These calculated values have been blurred a little, so none is exact

InGaZnO4 (P2/m), W on In's site next to a vacancy of Ga, an ordered alloy by approximate HSE06 (remark: W_In–v_Ga(0) can rearrange into a lower defect; W_In–v_Ga can rearrange into a lower defect; the host may rearrange around v_Ga(0); v_Ga can rearrange into a lower defect) → binding energy (positive if they attract) (between neutral defects) 5.67 eV